Estimates for ideal, clean interfaces

According to ML-predicted r2SCAN+rVV10, cubic YB₆(110)/cubic RuSi(110) (remark: this method failed a lab check: work of separation) has a work of separation of 2.96 J/m².
At the ML-predicted r2SCAN+rVV10 level, F-43m TiNiSn(110) on P-3m1 BaMg2Sb2(0001) shows a work of separation of 1.56 J/m².
At the ML-predicted r2SCAN+rVV10 level, Ba(110) on top of layered boron nitride-type BN(0001) (remark: this method failed its lab check) shows a work of separation of 0.2 J/m².
At the ML-predicted r2SCAN+rVV10 level, cubic LuMg(100)/hexagonal Zr(0001) shows a work of separation of 2.77 J/m².
According to ML-predicted r2SCAN+rVV10, cubic RuAl(110)/zinc-blende BeTe(110) (remark: this method failed a lab check: work of separation) has a work of separation of 1.58 J/m².
According to ML-predicted r2SCAN+rVV10, Au(001) on top of Mo₂N(101) (remark: this method has passed no lab check, and failed one on pairs that react) has a work of separation of 2.51 J/m².
According to ML-predicted r2SCAN+rVV10, fcc Au(100)/monoclinic Nb₂Se₃(101̄) has a work of separation of 0.98 J/m².
According to ML-predicted r2SCAN+rVV10, Fe(110) on top of CaF₂(110) (remark: this method failed a lab check: a work of adhesion's change between two substrates) has a work of separation of 0.58 J/m².